Output of a DFT surrogate for possibly hypothetical materials.

At the ML-r²SCAN+rVV10 level, Ba3Sr2Sn4O13 in Cmcm shows a bulk modulus of 149 GPa.